ML estimates for possibly hypothetical materials:

Within ML-r2SCAN shifted to the HSE06 gap+SOC, Sc$_{3}$Sb$_{3}$As$_{4}$Se$_{15}$ [P3] is found to have a real refractive index (589 nm) of 4.15. BaPb2(BO3)2 [P-3] was studied in ML-r2SCAN+rVV10 shifted to the HSE06 gap, where its real refractive index (589 nm) equals 1.97. PrTm$_{3}$S$_{6}$ [P2$_{1}$/m] was studied in ML-r2SCAN shifted to the HSE06 gap, where its real refractive index (589 nm) equals 2.67. Within ML-r2SCAN+rVV10 shifted to the HSE06 gap, RbTlHgCl$_{6}$ [P312] is found to have a real refractive index (589 nm) of 1.83. SrMo2O4 [Pbcm] was studied in ML-r2SCAN shifted to the HSE06 gap, where its real refractive index (589 nm) equals 2.51. Within ML-r2SCAN+U shifted to the HSE06 gap, MnB$_{2}$S$_{4}$O$_{16}$ [Ccce] is found to have a real refractive index (589 nm) of 1.60. Ca2PoS4 [Pbam] was studied in ML-r2SCAN+rVV10 shifted to the HSE06 gap, where its real refractive index (589 nm) equals 3.02. Within ML-r2SCAN+U, CdNi$_{4}$O$_{8}$ [R$\bar{3}$m] is found to have a real refractive index (589 nm) of 2.83. Sc$_{4}$Tl$_{6}$Bi$_{2}$S$_{9}$O$_{3}$ [P2$_{1}$/c] was studied in ML-r2SCAN+rVV10 shifted to the HSE06 gap, where its real refractive index (589 nm) equals 3.49. Li$_{3}$Zn$_{2}$Bi$_{3}$Te$_{6}$S$_{3}$ [P2$_{1}$/c] was studied in ML-r2SCAN shifted to the HSE06 gap, where its real refractive index (589 nm) equals 4.37. Within ML-r2SCAN+U shifted to the HSE06 gap, AgP$_{6}$RhW$_{6}$O$_{35}$ [P4$_{2}$/nmc] is found to have a real refractive index (589 nm) of 2.07. Within ML-r2SCAN+U shifted to the HSE06 gap, Nd2ZnCoO6 [R-3] is found to have a real refractive index (589 nm) of 2.80. Within ML-r2SCAN+rVV10 shifted to the HSE06 gap, C$_{4}$H$_{12}$BS [P$\bar{1}$] is found to have a real refractive index (589 nm) of 1.65. ordered Ba$_{0.25}$Sr$_{0.75}$Mg$_{2}$SbN [P1] was studied in ML-r2SCAN shifted to the HSE06 gap, where its real refractive index (589 nm) equals 3.38. Ba$_{2}$HgGa$_{2}$O$_{6}$ [P1] was studied in ML-r2SCAN shifted to the HSE06 gap, where its real refractive index (589 nm) equals 1.93. GaTa$_{3}$O$_{9}$ [Pmc2$_{1}$] was studied in ML-r2SCAN shifted to the HSE06 gap, where its real refractive index (589 nm) equals 2.16.